Estimates for ideal, clean interfaces

We ran estimated r2SCAN+rVV10 on Cd(0001) on PaIr3(100) and found that its work of separation is 3.03 J/m². We ran estimated r2SCAN+rVV10 on SrCl2(110) on KPrTe2(10-14) and found that its work of separation is 0.48 J/m². We ran estimated r2SCAN+rVV10 on MgPd(111) on PtGe2(010) and found that its work of separation is 2.46 J/m². We ran estimated r2SCAN+rVV10 on BeF2(10-10) on Sr3GeO(100) and found that its work of separation is 1.12 J/m².